These calculated values have been blurred a little, so none is exact

At the approximate HSE06 level, the nearest-neighbour pair of one Mg atom in place of a host Al atom and substitutional Si on the Al site in θ-Al2O3 shows a ε(+1/0) referenced to the valence band edge of 0.51 eV. According to approximate HSE06, Ba on the Hf sublattice adjacent to a vacancy on the O sublattice in monoclinic HfO2 has a transition level above valence band (-2/-3) of 5.22 eV. According to approximate HSE06, the C_O-F_O complex in monoclinic Ga2O3 has a binding energy for all-neutral constituents of 1.24 eV.